Machine-learning estimates, not calculations

Crystal; System; Functional; Result
HfO2; Ru_int in charge state 0, polar orthorhombic; ML-estimated r2SCAN; migration barrier 1.95 eV
wurtzite GaN; La_Ga-Y_Ga pair; ML-predicted HSE06; binding energy (Fermi level at the valence band's top) 0 eV